Learned estimates of DFT results (not first-principles results):

PdBi2/1L-ZrS3 by ML-r²SCAN+rVV10 with HSE06 band edges (remark: this method failed a lab check) → Φ_Bn 0.06 eV
HoMg6Ni2C5 (space group P63/mmc) by ML-r2SCAN → E_form -0.08 eV per atom
KZrF5 (potassium zirconium fluoride) (space group Cmce), K interstitial, growth conditions giving the lowest defect formation energy by ML-r²SCAN with HSE06 band edges (remark: further charges may be stable) → formation energy for E_F in the middle of the band gap -1.03 eV
MoAgAsS (space group Pmn21), (021) surface by ML-r²SCAN+rVV10 → E_surf 1.17 J m⁻²
amorphous W40Y34Hf26 oxide by ML-r²SCAN+rVV10 (remark: a learned potential made the glass) → volumetric mass density 6.66 g/cc
BiCu8Zn4Si4Te15 (space group Cm), (30-1) surface by ML-r2SCAN → E_surf 0.35 J m⁻²
SrLa2Nb2WO12 (space group I41/a) by ML-r2SCAN (remark: without LO-TO splitting) → top zone-centre optical mode 890 1/cm
a-La2O3–Al2O3–SiO2–Ta2O5 (41.8 mol% La2O3, 35.5 mol% Al2O3, 18.2 mol% SiO2, 4.5 mol% Ta2O5) by ML-r2SCAN (remark: a learned potential made the glass) → form. energy -3.41 eV per atom
LaZn/diamond(110) by ML-r²SCAN with HSE06 band edges (remark: this method failed a lab check) → Φ_Bn 4.26 eV
a-B0.53Zr0.47O0.9N0.55 by ML-r²SCAN+rVV10 (remark: a learned potential made the glass) → tensile modulus 113 GPa
CoS(BO3)2 (space group R-3) by ML-r²SCAN+U → hole effective mass m_p* 3.6 m₀
amorphous Ge26Sb21Se53 by ML-r²SCAN+D3 (remark: a learned potential made the glass) → form. energy -0.13 eV per atom